Task: estimate the ML-r2SCAN result for the (100) surface of Cu8ZnGe2 in Immm.
Answer: surface energy σ 1.22 J/m^2

Q: What does ML-r2SCAN give for V6TiTc2 in C2/m?
A: The bulk modulus B is 212 GPa.

Q: What does ML-r2SCAN+U give for CoCd2AlTaO8 in P2_1/m?
A: The me* is 7.3 mₑ.

Task: estimate the ML-r2SCAN+rVV10 result for RuAuTe4 in P2/m.
Answer: estimated band gap 0.00 eV

Q: What does ML-r2SCAN+U give for MoNi6O8 in Fm-3m?
A: The bulk modulus B is 174 GPa.

Task: estimate the ML-r2SCAN result for Mn7Zr5(0001) surface in P-3m1.
Answer: work function Φ 3.27 eV

Task: estimate the ML-r2SCAN+rVV10 result for 1L-HfSe2 contacted by Bi(01-12).
Answer: unrelaxed work of adhesion 0.34 J/m^2

Task: estimate the ML-r2SCAN result for non-crystalline Ge57S12Te31 (remark: a learned potential made the glass).
Answer: ε(0) 27.6